Task: estimate the ML-r2SCAN with HSE06 band edges result for an YH2/O-terminated diamond(111) Schottky junction (remark: this method failed a lab check).
Answer: electron barrier 4.1 eV